Machine-learning estimates

Crystal, Functional, Remark, n-SBH [eV]
Fm-3m HoS(100) on Pm-3m CsPbBr3(100), ML-r²SCAN+rVV10 with HSE06 band edges, this method failed a lab check; 4f levels left out, -0.51
P-6m2 NbN(10-10) on I-42d ZnSnP2(100), ML-r²SCAN+rVV10 with HSE06 band edges, this method failed a lab check, 0.98
Ba₃As₂O₈(0001) (R3̄m) with a NiSi(001) (Pnma) overlayer, ML-r²SCAN+rVV10 with HSE06 band edges, this method failed a lab check, 1.15
"CuAlO₂(101̄0) (P6₃/mmc) with a Cu(111) (Fm3̄m) overlayer, coincidence cell 3", ML-r²SCAN+rVV10 with HSE06 band edges, this method failed a lab check, 1.49
AlP(110) (F4̄3m) with an Ag(110) (Fm3̄m) overlayer, ML-r²SCAN+rVV10 with HSE06 band edges, this method failed a lab check, 0.87
Fm-3m Al(110) on Cmce Ba2PdF6(100), ML-r²SCAN+rVV10 with HSE06 band edges, this method failed a lab check, 1.05
GaAs(100) (F4̄3m) with a NbGa₃(101) (I4/mmm) overlayer, ML-r²SCAN+rVV10 with HSE06 band edges, this method failed a lab check, 0.88
Ba₂ZnO₃(001) (C2/c) with a NbPd₃(001) (I4/mmm) overlayer, ML-r²SCAN+rVV10 with HSE06 band edges, this method failed a lab check, 0.92
"Pr₂SiO₅(010) (P2₁/c) with a TiAl(110) (P4/mmm) overlayer, coincidence cell 2", ML-r²SCAN+rVV10 with HSE06 band edges, this method failed a lab check; 4f levels left out, 1.78
Pnma Co2Si(100) on P21/c As2Se3(010), ML-r²SCAN+rVV10 with HSE06 band edges, this method failed a lab check, 1.25
Si₂N₂O(100) (Cmc2₁) with a MgCu₂(110) (Fd3̄m) overlayer, ML-r²SCAN+rVV10 with HSE06 band edges, this method failed a lab check, 3.56
SrMg₂N₂(101̄1) (P3̄m1) with an Au(100) (Fm3̄m) overlayer, ML-r²SCAN+rVV10 with HSE06 band edges, this method failed a lab check, 2.10
PtO₂(100) (Pnnm) with a Ti₅Al₂C₃(0001) (R3̄m) overlayer, ML-r²SCAN+rVV10 with HSE06 band edges, this method failed a lab check, 1.06
Fd-3m Bi2Ru2O7(111) on R-3m SnSb2Te4(0001), ML-r²SCAN+rVV10 with HSE06 band edges, this method failed a lab check, -0.25
NaInSe₂(101̄4) (R3̄m) with a NiS(022̄1) (R3m) overlayer, ML-r²SCAN+rVV10 with HSE06 band edges, this method failed a lab check, 0.63
P42/mnm MoO2(101) on Imma Ca2SnO4(100) [spinel (110)], ML-r²SCAN+rVV10 with HSE06 band edges, this method failed a lab check, 0.68